compound	space group	method	remark	result
hexagonal F5KLiTi	P6_3/m	ML-r²SCAN+U and HSE06	-	low-frequency dielectric constant 7
monoclinic CeO16Th7	P2_1	ML-r²SCAN	-	ΔH_f -3.9 eV atom⁻¹
a-SiO2/a-HfO2 (oxide layer: 50% Dy + 50% W, 10.9×10¹⁴ cations/cm²)	-	ML-r²SCAN	a learned potential made the glass; this method failed a lab check; the HfO2 is largely crystalline	ΔVt -0.21 V
tetragonal Co4Ge4Sn2Y	I-42m	ML-HSE06	-	estimated band gap E_g 0.0 eV
BaCo/a-HfSiO4 interface	-	ML-r²SCAN	a learned potential made the glass	unrelaxed work of separation 2.1 J m⁻²
monoclinic NNbO3Ti	P2_1	ML-HSE06	-	low-frequency dielectric constant 42
trigonal AlCu2GaPd2Sc3	P-3m1	ML-r²SCAN	-	ΔH_f -0.7 eV atom⁻¹
hexagonal NbTe(10-10) surface	P6_3/mmc	ML-RPBE	-	hydrogen adsorption energy calculated with the RPBE functional -0.4 eV
orthorhombic FeMnNaO4	Imma	ML-r²SCAN	-	incompressibility 136 GPa
amorphous Sb oxynitride with 12% N	-	ML-r²SCAN	a learned potential made the glass	form. energy -1.5 eV atom⁻¹
monoclinic Bi2CaF8	C2	ML-r²SCAN	without LO-TO splitting	maximum zone-center phonon frequency (no LO-TO splitting) 463 cm-1
Cs6HgRu3O11	P2/c	ML-r²SCAN+rVV10	-	m_e* 25 m_e